Estimated by a model fitted to DFT

bixbyite In2O3, Re occupying one In site in the first coordination shell of the N-on-O substitution; estimated HSE06 (remark: shallow levels aren't counted); transition level above valence band (+2/+1): 2.27 eV